These calculated values have been blurred a little, so none is exact

According to approximate HSE06, a V_As vacancy beside C in place of one As atom in zinc-blende AlAs has a binding energy (positive if they attract) (C_As(-1) + v_As(-1) → C_As–v_As(-2)) of -0.5 eV.
According to approximate HSE06, In(i) with charge +3 in tetragonal SrTiO3 has a migration enthalpy (in all three dimensions) of 0.81 eV.
At the approximate HSE06 level, interstitial Cu directly beside the S-on-O substitution in monoclinic HfO2 (remark: a level of S_O–Cu_i may be missing) shows a transition level above valence band (+2/+1) of 2.02 eV.
At the approximate HSE06 level, beryllium substituting for aluminum paired with magnesium on the aluminum site in wurtzite AlN shows a pair binding energy at total charge -2 of -0.64 eV.
At the approximate r2SCAN level, interstitial Pd [0] in Si3N4 (β-phase) shows an activation energy for migration (along [0 0 1]) of 0.36 eV.
According to approximate HSE06, a Cu atom at an interstitial site beside Ge replacing a Si atom in diamond cubic Si in Fd-3m has a binding energy associated with Ge_Si(0) + Cu_i(0) → Ge_Si–Cu_i(0) of -0.09 eV.
At the approximate HSE06 level, the Mg_Si-F_i complex in α-quartz SiO2 (remark: Mg_Si–F_i(0) can rearrange into a lower defect; Mg_Si–F_i can rearrange into a lower defect; the host may rearrange around Mg_Si(0); F_i can rearrange into a lower defect) shows a complex binding energy for total charge 0 of 1.22 eV.
According to approximate r2SCAN, Au migration by the interstitial mechanism in GaAs in F-43m (zinc-blende, charge +1) has a migration enthalpy (in all three dimensions) of 0.55 eV.
At the approximate HSE06 level, Cr migration by the interstitial mechanism in Ga2O3 in C2/m (β-phase, charge +3, unpaired electrons: 3) (remark: In r2SCAN a form with the displaced host atom further from the guest, or the host further rearranged, lies up to 0.3 eV below the lowest compact form; By the program's test, r2SCAN's top is a crossing of two electronic states, and not a smooth saddle) shows a migration barrier (along [0 0 1]) of 1.43 eV.
According to approximate HSE06, the Zn-on-Al substitution with a vacancy left by a missing Al atom as its nearest neighbour in α-Al2O3 in R-3c (remark: Zn_Al–v_Al(+1) can rearrange into a lower defect; Zn_Al–v_Al(0) can rearrange into a lower defect; Zn_Al–v_Al can rearrange into a lower defect) has a transition level above valence band (+1/0) of 0.64 eV.
According to approximate HSE06, Be on the Sc site paired with a Sc vacancy with charge -4 in bixbyite Sc2O3 (remark: The guest and the vacancy have formal charges of one sign, so they may repel, and be kept together only by the definition) has a diffusion barrier (in all three dimensions) of 2.53 eV.
At the approximate r2SCAN level, the +2 state of diffusing S interstitials in YF3 in Pnma (orthorhombic) shows a migration barrier (along [0 1 0]) of 1.37 eV.
According to approximate r2SCAN, the Mg_Ta–V_Ta complex in Ta (bcc) has a kinetic barrier to long-range diffusion (in all three dimensions) of 0.4 eV.
At the approximate HSE06 level, an interstitial H atom in the first coordination shell of one H atom in an interstitial position in argutite (GeO2) shows an energy released by the reaction H_i(+1) + H_i(+1) → H_i–H_i(+2) of 0.38 eV.
At the approximate HSE06 level, substitutional N on the O site directly beside Mo on the In sublattice in bixbyite In2O3 in Ia-3 (remark: the host may rearrange around Mo_In–N_O(+7); Mo_In–N_O(+7) may not be converged; the host may rearrange around Mo_In–N_O(+4)) shows a +7/+4 thermodynamic level below the CBM of 2.61 eV.
At the approximate HSE06 level, a complex of B at a Si site and a Si atom occupying a Hf site in HfSiO4 in I41/amd shows a ε(-2/-3) above the valence band maximum of 5.92 eV.
According to approximate HSE06, mobile interstitial Co with charge +3 in SnO2 (rutile) (remark: At the highest saddle the closed shell isn't the lowest electronic state; If the spin changes on the way, to 2 unpaired electrons, the barrier in r2SCAN could be as low as 1.11 eV; If the spin changes on the way, to 2 unpaired electrons, the barrier in HSE06 could be as low as 0.92 eV; If the spin changes on the way, to 4 unpaired electrons, the barrier in r2SCAN in the smaller cell could be as low as 1.18 eV) has an energy barrier for diffusion (excluding formation) (along [0 0 1]) of 2.23 eV.
At the approximate HSE06 level, the B_Si-V_Ge complex in SiGe, ordered as zinc blende (the real alloy is random) (remark: B_Si–v_Ge(-2) can rearrange into a lower defect; B_Si(-1) can rearrange into a lower defect; v_Ge(-1) can rearrange into a lower defect) shows an association energy for B_Si(-1) + v_Ge(-1) → B_Si–v_Ge(-2) of -0.28 eV.
At the approximate r2SCAN level, Al migration by the interstitial mechanism in InP in F-43m (zinc-blende, charge +3) shows a migration barrier (in all three dimensions) of 1.28 eV.
At the approximate r2SCAN level, vacancy-mediated Mg diffusion in Ni in Fm-3m (fcc, on Ni's site, paired with a vacancy of Ni) shows a migration enthalpy (in all three dimensions) of 1.32 eV.
According to approximate HSE06, Be on Ga's site next to Mg on Ga's site in wurtzite GaN (remark: the host may rearrange around Be_Ga–Mg_Ga(+1)) has an association energy for Be_Ga(0) + Mg_Ga(0) + h⁺ → Be_Ga–Mg_Ga(+1) of 0.68 eV.
At the approximate HSE06 level, migration of interstitial Ni in LaAlO3 in R-3c (rhombohedral, charge +1, unpaired electrons: 1) shows an activation energy for migration (in all three dimensions) of 1.89 eV.
At the approximate HSE06 level, the 1NN complex of Be at a site normally held by C with one H atom in an interstitial position in diamond (remark: at or just beyond a band edge in HSE06) shows a transition level above valence band (+1/0) of -0.18 eV.
According to approximate HSE06, substitutional Al on the Hf site in the first coordination shell of Si on the Hf sublattice in HfZrO4 in Pc (an ordered alloy) (remark: some electrons of Al_Hf–Si_Hf(-3) may be the host's own) has a ε(-1/-3) − E_V of 5.13 eV.
According to approximate HSE06, an interstitial O atom with Zr at a site normally held by La as its nearest neighbour in hexagonal La2O3 in P-3m1 has a pair binding energy (Zr_La(+1) + O_i(0) → Zr_La–O_i(+1)) of 0.08 eV.
According to approximate HSE06, C on the N site paired with a vacancy on the N site in Si2N2O in Cmc21 (remark: C_N–v_N(0) can rearrange into a lower defect; C_N–v_N can rearrange into a lower defect; v_N can rearrange into a lower defect) has a stabilization energy of the pair in C_N(-1) + v_N(+1) → C_N–v_N(0) of 1.52 eV.
According to approximate HSE06, the Ge_Si-Si_C complex in 4H-SiC in P63mc (remark: Ge_Si–Si_C(0) can rearrange into a lower defect) has a complex binding energy with E_F at the conduction band's bottom of -0.06 eV.
At the approximate HSE06 level, a nearest-neighbor pair of Se on the S site and substitutional O on the S sublattice in 2H-MoS2 in P63/mmc shows a binding energy (positive if they attract) (between neutral defects) of -0.03 eV.
According to approximate r2SCAN, the Ni_Zn–V_Zn complex in the -2 charge state in ZnO in P63mc (wurtzite, unpaired electrons: 2) has an energy barrier for diffusion (excluding formation) (within the (0 0 1) plane) of 1.09 eV.
At the approximate HSE06 level, F on O's site next to a vacancy of Ti in rutile TiO2 (remark: sensitive to the host's soft mode; F_O–v_Ti(+2) can rearrange into a lower defect; the host may rearrange around F_O–v_Ti(+2); a lower state of F_O–v_Ti(+2) may be missing; the host may rearrange around F_O–v_Ti(+1); F_O–v_Ti can rearrange into a lower defect) shows a ε(+2/+1) above the valence band maximum of 0.55 eV.
At the approximate HSE06 level, N on P's site next to O on P's site in zinc-blende GaP shows a fixed-charge binding energy for N_P(0) + O_P(0) → N_P–O_P(0) of 0.26 eV.
At the approximate r2SCAN level, C_i(-2) in CaF2 (fluorite-type, unpaired electrons: 2) (remark: In r2SCAN a form with the displaced host atom further from the guest, or the host further rearranged, lies up to 0.3 eV below the lowest compact form) shows a migration barrier (within the (1 1 1) plane) of 0.32 eV.